ML estimates (not simulated directly):

crystal	symmetry	theory	ρ(300 K) [uOhm cm]
Ra2NaNb8O13	P4/mmm	ML-r2SCAN	31.8
orthorhombic Ti10B6As3Pd5	F222	ML-PBEsol with spin–orbit coupling	89